According to ML-DFT-r2SCAN, cubic Li4Be3(AsO4)3Br (P-43n) (remark: without LO-TO splitting) has a highest phonon wavenumber at q = 0 (without LO–TO splitting) of 959 cm-1.

At the ML-DFT-r2SCAN level, orthorhombic arsenic oxychloride (P2_12_12_1) (remark: without LO-TO splitting) shows a highest phonon wavenumber at q = 0 (without LO–TO splitting) of 751 cm-1.

At the ML-DFT-r2SCAN level, monoclinic Ni2Pt6Au (C2/m) (remark: without LO-TO splitting) shows a highest phonon wavenumber at q = 0 (without LO–TO splitting) of 225 cm-1.

According to ML-DFT-r2SCAN, BeSiAsP (I212121) (remark: without LO-TO splitting) has a highest phonon wavenumber at q = 0 (without LO–TO splitting) of 581 cm-1.

At the ML-PBEsol+U level, cubic Sm2V2O7 (Fd-3m) (remark: without LO-TO splitting) shows a highest phonon wavenumber at q = 0 (without LO–TO splitting) of 723 cm-1.

At the ML-DFT-r2SCAN level, trigonal SrOsTeO6 (P312) (remark: without LO-TO splitting) shows a highest phonon wavenumber at q = 0 (without LO–TO splitting) of 698 cm-1.

According to ML-r2SCAN+rVV10, hexagonal W2Se3S (P-6m2) (remark: without LO-TO splitting) has a highest phonon wavenumber at q = 0 (without LO–TO splitting) of 412 cm-1.

At the ML-r2SCAN+U level, triclinic Ba2CaTl2CrO9 (P-1) (remark: without LO-TO splitting) shows a highest phonon wavenumber at q = 0 (without LO–TO splitting) of 819 cm-1.

According to ML-DFT-r2SCAN, trigonal Li3ZnCd2Sb3 (P321) (remark: without LO-TO splitting) has a highest phonon wavenumber at q = 0 (without LO–TO splitting) of 299 cm-1.

According to ML-DFT-r2SCAN, orthorhombic Sr3ZnB5O10(PO4) (Pmn2_1) (remark: without LO-TO splitting) has a highest phonon wavenumber at q = 0 (without LO–TO splitting) of 1463 cm-1.

At the ML-r2SCAN+U level, double perovskite Sr2CrSbO6 (I4/m) (remark: without LO-TO splitting) shows a highest phonon wavenumber at q = 0 (without LO–TO splitting) of 780 cm-1.

According to ML-DFT-r2SCAN, Al4BiSb3 (R3m) (remark: without LO-TO splitting) has a highest phonon wavenumber at q = 0 (without LO–TO splitting) of 344 cm-1.